Estimated by a model fitted to DFT

| Formula | Functional | Remark | W_sep [J/m²] |
|---|---|---|---|
| R-3m LiPb(10-11) on R-3m HgIn(11-20) | ML-r2SCAN+rVV10 | - | 1.11 |
| NbRu(101)/CaSb₂O₆(101̄1) stack | ML-r2SCAN+rVV10 | this method failed a lab check: work of separation | 3.24 |
| Pm-3m ZrRu(110) on P63/mmc BaNiO3(11-20) | ML-r2SCAN+rVV10 | this method failed a lab check: work of separation | 4.78 |
| Bi(0001)/trigonal boria-type B₂O₃(011̄1) interface | ML-r2SCAN+rVV10 | this method failed a lab check: a work of adhesion's change between two substrates | 0.2 |
| Fd-3m YPt2(111) on P63/mmc Dy(0001) | ML-r2SCAN+rVV10 | - | 3.52 |
| LiPb(112̄0)/ZrTe₅(010) stack | ML-r2SCAN+rVV10 | - | 0.5 |
| YB₁₂(111)/Cu₃Sn(100) stack | ML-r2SCAN+rVV10 | - | 3.48 |
| Zn(0001)/rutile-type RuO₂(100) interface | ML-r2SCAN+rVV10 | this method has passed no lab check, and failed one on pairs that react | 1.63 |
| P-3m1 CaZn2As2(10-11) on R-3m NaYS2(10-14) | ML-r2SCAN+rVV10 | - | 0.86 |
| Al(001)/tugarinovite-type MoO₂(100) interface | ML-r2SCAN+rVV10 | this method has passed no lab check, and failed one on pairs that react | 2.2 |
| Au(110)/Ta₆S(001) stack | ML-r2SCAN+rVV10 | - | 4.5 |
| P63/mmc NiAs(10-11) on P63/mmc Zn(0001) | ML-r2SCAN+rVV10 | - | 1.85 |
| Cu₃Au(111)/ζ-Fe2N-type V₂C(110) interface | ML-r2SCAN+rVV10 | this method has passed no lab check, and failed one on pairs that react | 3.31 |
| Ta₂Se(001)/PdHg(101) stack | ML-r2SCAN+rVV10 | - | 0.8 |
| Be(0001) on Mo2N(001) (anti-anatase structure) | ML-r2SCAN+rVV10 | this method has passed no lab check, and failed one on pairs that react | 3.27 |
| tetragonal MoO₂(100)/Bi₂Se₃(0001) stack | ML-r2SCAN+rVV10 | this method failed a lab check: work of separation | 0.2 |
| TbHg(110)/Cs₂O(0001) stack | ML-r2SCAN+rVV10 | this method failed a lab check: work of separation | 0.42 |
| AlB₂(0001)/Zr₅Si₃(0001) stack | ML-r2SCAN+rVV10 | - | 3.52 |
| NdTe(100)/PmPo(100) stack | ML-r2SCAN+rVV10 | - | 1.48 |
| Pt₂Si₃(101̄0)/NiAl(110) stack | ML-r2SCAN+rVV10 | - | 2.59 |
| MgAs₄(101)/SrTiN₂(001) stack | ML-r2SCAN+rVV10 | - | 0.82 |
| ZrN(100)/Cs₂PtC₂(112̄0) stack | ML-r2SCAN+rVV10 | this method failed a lab check: work of separation | 1 |
| Sb(0001)/Ta₂B(101) stack | ML-r2SCAN+rVV10 | - | 2.55 |
| Pm-3m LuMg(100) on Fd-3m LuRh2(100) | ML-r2SCAN+rVV10 | - | 4.34 |
| Immm V3B4(001) on R-3m HgIn(01-12) | ML-r2SCAN+rVV10 | - | 2.92 |
| AlB₂(101̄2)/NiS(112̄0) stack | ML-r2SCAN+rVV10 | - | 1.92 |
| F-43m CdTe(111)A on Pnnm InS(010) | ML-r2SCAN+rVV10 | - | 0.69 |
| V₂AlC(0001)/HfGeO₄(001) stack | ML-r2SCAN+rVV10 | this method failed a lab check: work of separation | 3.31 |
| CaS(100)/MgSb₂O₆(001) stack | ML-r2SCAN+rVV10 | - | 1.18 |
| BiSe₂(100)/CsCl(100) stack | ML-r2SCAN+rVV10 | - | 0.3 |
| R-3m Bi4Se3(0001) on Im-3m Cs(110) | ML-r2SCAN+rVV10 | - | 0.79 |
| NbAs₂(201̄)/FePt(101) stack | ML-r2SCAN+rVV10 | - | 2.65 |